Machine-learning estimates, not calculations

| Formula | Space group | Case | Functional | Remark | Result |
|---|---|---|---|---|---|
| bixbyite In2O3 | - | Ga_O-Y_In complex | ML-HSE06 | shallow levels aren't counted | position of the +3/+1 level above the VBM 1.98 eV |
| cubic Sc2O3 | Ia-3 | Ag on Sc's site next to Fe on Sc's site | ML-predicted HSE06 | shallow levels aren't counted | energy of the -2/-3 transition above the valence band top 3.79 eV |
| tetragonal SrTiO3 | - | Zr occupying one Ti site and the V_Sr defect side by side | estimated HSE06 | shallow levels aren't counted | location of ε(+1/0) above the valence band edge 0.54 eV |
| β-Ga2O3 | C2/m | silicon atom occupying an oxygen site beside aluminum replacing a gallium atom | ML-HSE06 | shallow levels aren't counted | position of the +2/0 level above the VBM 2.57 eV |